A fitted model's guesses for known or invented materials (not first-principles results):

| Crystal | Symmetry | System | Method | Remark | Result |
|---|---|---|---|---|---|
| Rh₄Zn₂SnGe (1 1 0) surface | P4/mmm | - | ML-RPBE | - | RPBE adsorption energy of N 0.96 eV |
| Fm-3m MgS(100) on Pnma YFeO3(110) | - | - | ML-r²SCAN+rVV10 | this method failed a lab check | work of separation 1.05 J/m2 |
| WRh₂Mg (1 1 1) surface | P4/mmm | - | ML-RPBE | - | RPBE adsorption energy of O -1.26 eV |
| CdW on amorphous HfO2 | - | - | ML-DFT-r2SCAN | a learned potential made the glass | W_sep (unrelaxed) 0.81 J/m2 |
| ZnMgSe (Zn fraction 0.75)/AlAsP (P fraction 0.5625) heterojunction on GaP(110) | - | - | ML-HSE06 + SOC | this method failed a lab check | ΔEv (first layer relative to the second layer) -0.33 eV |
| amorphous Zn46Sn36Hf18 oxide | - | - | ML-DFT-r2SCAN | a learned potential made the glass | static dielectric constant 15.6 |
| CaGeN₂ | C2/c | - | ML-DFT-HSE06 | - | static dielectric constant ε0 15.5 |
| Np₄Bi₃ | I422 | - | ML-r²SCAN, quasi-harmonic to first order | - | average linear CTE at 300 K (r2SCAN) 14.0 ppm/K |
| InGaO₃ | P6₃/mmc | H at an interstitial site | ML-r²SCAN with HSE06 band edges | further charges may be stable | charge-state transition level (0/1+) referenced to the VBM 3.27 eV |
| film of Ta₂B on Si(001), with segregated B | - | - | ML-DFT-r2SCAN | - | interfacial energy per unit area (γ_int) 1.15 J/m2 |
| ReRh gate electrode on a-SiO₂ | - | - | ML-DFT-r2SCAN | a learned potential made the glass; this method failed a lab check | eWF 4.47 eV |
| MgTiN2 | Pnma | (011) surface | ML-r²SCAN+rVV10 | - | surface formation energy 1.68 J/m2 |